Approximate values: calculated results with some random noise added.

Q: What is the approximate r²SCAN (VASP, relaxed) segregation energy from the bulk for P substituting for Ge in the amorphous Ti₀.₅₀(Si,Ge)0.50 contact film on Si₀.₅Ge₀.₅ (site 6 with 5 Ti, 1 Ge and 1 Si neighbors, wide sample 4)? A: about -1.18 eV.
Going by approximate HSE06+SOC, the segregation energy from the bulk for the As-doped a-Mo₀.₃₃Si₀.₆₇/Si contact (sample 1, dopant on Si site 1 in plane 4, with 4 Si neighbors) should be -0.7 eV.
[approximate HSE06+SOC] The segregation energy from the bulk for sample 22 of the a-Ti₀.₅₀(Si,Ge)0.50/Si₀.₅Ge₀.₅ contact stack with Se in place of Ge in the film (site 1, coordination shell of 4 Ti, 2 Ge and 1 Si) is about -2.7 eV.
Using approximate HSE06+SOC, we find that the segregation energy from the bulk for Ga for Si in plane 3 (site 1, with 2 Ge and 2 Si as neighbours) at a contact of amorphous Ti0.50(Si,Ge)0.50 on Si0.5Ge0.5, sample 2 is about -0.8 eV.
For the Sb-doped a-Co₀.₅₀Si₀.₅₀/Si contact (sample 4, dopant on Si site 1 in plane 2, with 4 Si neighbors), the segregation energy from the bulk expected from approximate r²SCAN (VASP, relaxed) is about -0.83 eV.
